compound; space group; case; method; Wigner coherence term as a percentage of total κ_L
Fe4B6O13; I-42m, tetragonal; at 300 kelvin; ML-r2SCAN+U; 5
LiGe2SbS4; I-42m, tetragonal; at 300 kelvin; ML-r2SCAN meta-GGA; 14
KTlO2; R-3m, rhombohedral; at 300 kelvin; ML-r2SCAN meta-GGA; 5
Lu2WO6; P321, trigonal; at 300 kelvin; ML-r2SCAN meta-GGA; 13
MgGa2TeS3; P1, triclinic; at 300 kelvin; ML-r2SCAN+rVV10; 1
CaLaBSe2O6; R3; at 300 K; ML-r2SCAN meta-GGA; 25
NaLa(CO3)2; Pmc21, orthorhombic; at 300 kelvin; ML-r2SCAN meta-GGA; 23
BaTiSe3; Cc, monoclinic; at 300 kelvin; ML-r2SCAN+rVV10; 22
barium fluorapatite (Ba5(PO4)3F); -; at 300 kelvin; ML-r2SCAN meta-GGA; 27
Ba2InFeO5; C2/m, monoclinic; at 300 kelvin; ML-r2SCAN meta-GGA; 14
Ca2OTe; P4/nmm, tetragonal; at 300 kelvin; ML-r2SCAN+rVV10; 3
Ca2BiAlO6; P21/c, monoclinic; at 300 kelvin; ML-r2SCAN meta-GGA; 12
RaBeTe2; I-42d, tetragonal; at 300 kelvin; ML-r2SCAN meta-GGA; 6
BaO; Pm-3n, cubic; at 300 kelvin; ML-r2SCAN+rVV10; 6
PbHfO4; I41md; at 300 K; ML-r2SCAN meta-GGA; 3
Li3ErMg2H3F7; Cc, monoclinic; at 300 kelvin; ML-r2SCAN meta-GGA; 20